Neural-network predictions (not simulated directly):

[ML-DFT (r2SCAN)] monoclinic hafnium selenide (Hf4Se) [No. 13], (011) face: surface energy = 1.58 J/m2
[ML-r2SCAN with HSE06's shift] amorphous Ga18Se42Te40 (remark: a learned potential made the glass; this method failed a lab check): estimated Tauc gap = 0.76 eV
[ML-DFT (r2SCAN)] Ti5VAc6 [Immm]: plasma frequency = 2.13 eV
[ML-r2SCAN+rVV10 with HSE06 band edges] PrOI(001) [P4/nmm] on top of MgAl2O4(100) [Fd-3m] (remark: 4f levels left out): valence offset (film less substrate) = 2.05 eV
[ML-DFT (r2SCAN)] rhombohedral CdAl2O(BO3)2 [No. 155]: mean electron mass = 0.56 m_e
[ML-DFT (r2SCAN)] triclinic Ac2Zr15IrOsO38 [No. 2]: static permittivity = 24.9
[ML-r2SCAN+rVV10] orthorhombic lanthanum tungsten oxide (La2WO6) [No. 68], neutral V_{O} center, O-rich: defect formation energy = 5.46 eV
[ML-r2SCAN+rVV10 with HSE06 band edges] Pt(001)/NaTaO3(001): electron barrier = 0.96 eV
[ML-r2SCAN+rVV10 with HSE06 band edges] Cmcm ZrSi2(010) on P-4m2 InGaSb2(100) [zincblende (110)] (remark: this method failed a lab check): electron barrier = 0.07 eV
[ML-r2SCAN+rVV10] trigonal potassium copper hafnium selenide (KCuHfSe3) [No. 150]: estimated band gap = 0.66 eV
[ML-DD-RSH-CAM] SrInRh2O8 [C2/c], Rh on In's site (remark: further charges may be stable): transition level above valence band (+1/0) = 0.88 eV
[ML-DFT (r2SCAN)] rhombohedral Ba6Sr3Pb3Ag6Sn6Sb2S32 [No. 146], temperature: 300: mean lattice thermal conductivity with one isotope of each element at 300 K by the Boltzmann equation in r2SCAN = 0.33 W/(m K)
[ML-HSEsol] tetragonal BaCu2Zn9 intermetallic [No. 141]: estimated band gap = 0.00 eV
[ML-DFT (r2SCAN)] trigonal Ba6Ca4Sn5Pd5 intermetallic [No. 162]: plasma frequency = 1.75 eV
[an ML model of a dielectric-dependent hybrid + spin-orbit coupling] LaYO3/BaGe0.5Sn0.5O3 heterostructure grown on PbHf0.25Sn0.75O3(001) (remark: this method failed a lab check): hole barrier from the first layer into the second = 0.09 eV
[ML-DFT (r2SCAN)] KY2AgO4 [Imm2]: estimated band gap = 2.59 eV
[ML-HSE06 + spin-orbit coupling] GaAs0.4375Sb0.5625/In0.1875Al0.8125P on InP(001) (remark: this method failed a lab check): hole barrier from the first layer into the second = 1.05 eV
[ML-hybrid DFT (HSE06)] triclinic C19H17Cl2PCr [No. 2]: estimated band gap = 3.74 eV
[ML-hybrid DFT (HSE06)] C8H32Mg2N2O24 [P-1]: estimated band gap = 5.48 eV
[ML-r2SCAN+rVV10 with HSE06 band edges] Pnma AlO2H(100) on P63mc ZnO(10-10), fit 3: valence offset (film less substrate) = -1.39 eV
[ML-HSE06 + spin-orbit coupling] MgSe0.0625S0.9375/AlP0.625As0.375 heterostructure grown on ZnTe(001) (remark: this method failed a lab check): hole barrier from the first layer into the second = -1.71 eV
[ML-r2SCAN+rVV10 with HSE06 band edges] ScPO4(100) [I4_1/amd] on top of CdS(11-20) [P6_3mc]: valence offset (film less substrate) = -2.37 eV
[ML-r2SCAN+rVV10] non-crystalline Zn0.45Al0.28K0.27O1.005 (remark: a learned potential made the glass): Young's modulus = 60 GPa
[ML-r2SCAN with HSE06 band edges] trigonal La2CrSn7TeO22 [No. 162], V_{Te} center, in the growth that favours it most (remark: further charges may be stable): formation energy with Fermi level in mid gap = 6.28 eV